According to ML-DFT (r2SCAN), the (230) surface of SrZnC2O6 (space group Pmn21) (from the bulk band edges) has an ionization potential (IP) of 6.52 eV.

At the ML-DFT (r2SCAN) level, the (110) surface of SrY2PtO5 (space group P4/mbm) (from the bulk band edges) shows an ionization potential (IP) of 2.97 eV.

According to ML-hybrid DFT (HSE06), Cs2LiPO4(110) surface (space group F-43m, #216) (from the bulk band edges) has an ionization potential (IP) of 5.44 eV.

According to ML-hybrid DFT (HSE06), Ca2PdH4(110) surface (space group Pnma, #62) (from the bulk band edges) has an ionization potential (IP) of 4.28 eV.

According to ML-r²SCAN+U, Sr2MnMoO6(100) surface (space group Fm-3m, #225) (from the bulk band edges) has an ionization potential (IP) of 3.34 eV.

According to ML-hybrid DFT (HSE06), MnGeF6(10-14) surface (space group R-3, #148) (from the bulk band edges) has an ionization potential (IP) of 9.29 eV.

According to ML-hybrid DFT (HSE06), K5Ni6O12(1-10) surface (space group P1, #1) (from the bulk band edges) has an ionization potential (IP) of 4.76 eV.

According to ML-r²SCAN+rVV10, Be6Cd6HgSe9S4(101) surface (space group P21, #4) (from the bulk band edges) has an ionization potential (IP) of 6.16 eV.

According to ML-r²SCAN+U, BaNi2(SeO4)2(01-12) surface (space group R-3, #148) (from the bulk band edges) has an ionization potential (IP) of 6.82 eV.

According to ML-DFT (r2SCAN), In2IrO6(10-2) surface (space group P21/c, #14) (from the bulk band edges) has an ionization potential (IP) of 6.71 eV.

According to ML-DFT (r2SCAN), the (213) surface of BaMg2Zr2O7 (space group I4/mmm) (from the bulk band edges) has an ionization potential (IP) of 5.21 eV.

According to ML-hybrid DFT (HSE06), Ba2Ni2BrF7(100) surface (space group P21/m, #11) (from the bulk band edges) has an ionization potential (IP) of 7.11 eV.

At the ML-r²SCAN+rVV10 level, ScBi3Te6(100) surface (space group P21/m, #11) (from the bulk band edges) shows an ionization potential (IP) of 4.69 eV.

According to ML-hybrid DFT (HSE06), RhPTe(100) surface (space group Pbca, #61) (from the bulk band edges) has an ionization potential (IP) of 5.31 eV.

According to ML-r²SCAN+rVV10, Cs3P(0001) surface (space group P63/mmc, #194) (from the bulk band edges) has an ionization potential (IP) of 1.72 eV.

According to ML-DFT (r2SCAN), the (100) surface of AgInF4 (space group P21/c) (from the bulk band edges) has an ionization potential (IP) of 6.40 eV.